A fitted model's guesses for materials that may not exist (not first-principles results).

ML-r2SCAN run on F in Mo at 450 K finished: free energy of segregation to grain boundaries = -2.7 eV